{"formula": "hexagonal CaRh2Ga9 intermetallic", "sg": "No. 191", "xc": "ML-r²SCAN", "modulus of rigidity (G) [GPa]": 39.9}